Rough figures, taken from calculations and perturbed at random.

Based on approximate r2SCAN, the vacancy formation energy for In migration by the vacancy mechanism in Ti (P63/mmc, hcp, on Ti's site, paired with a vacancy of Ti) is estimated at 2.1 eV.
Based on approximate r2SCAN, the segregation energy at the deepest site for As in Al at 400 K is estimated at -0.3 eV.
Density functional theory with approximate HSE06 with spin–orbit coupling puts the hole barrier from the first layer into the second for In0.0625Al0.9375P0.4375Sb0.5625/InP on InP(001) at 0.51 eV.
The approximate r2SCAN+rVV10 prediction for the work of separation of LaH₂(110) on top of La₂Zr₂O₇(110) (remark: this method failed a lab check: work of separation) is about 1.06 J/m².
The hole barrier from the first layer into the second for the Zn₀.₃₇₅Hg₀.₆₂₅Te/CdTe interface on a (001) CdTe substrate, according to approximate HSE06 with spin–orbit coupling, is 0.20 eV.
For a Σ27(115) cobalt grain boundary with hydrogen segregated to interstitial positions 1 and 3 and phosphorus to the tight substitutional position, approximate r2SCAN (VASP) gives the segregation energy per defect as about -0.1 eV.
If you need the segregation energy (from the interior of Ge) for C in place of Ge at the interface of GaAs on Ge(001) (0.78×10¹⁴ per cm²), approximate r2SCAN gives -0.45 eV.
As for substitutional B at the Ge site with 6 Ti and 2 Si neighbours (site 11) in the amorphous layer of the a-Ti₀.₅₀(Si,Ge)0.50/Si₀.₅Ge₀.₅ contact (sample 10), the shift of the electron barrier with approximate HSE06 with spin–orbit coupling comes out at about -0.1 eV.
The approximate r2SCAN+rVV10 with HSE06 band edges value of the hole barrier from the lower sheet into the upper for a vertical In2Se3-oct/GeBi₂Te₄ heterostructure of monolayers (remark: unreliable, as it has next to no gap; this method failed a lab check: barrier for holes) is about 1.30 eV.
Note on Pmmn Cu3Ge(100) on Fm-3m ZrB12(111): work of separation with approximate r2SCAN+rVV10 is 3.14 J/m².
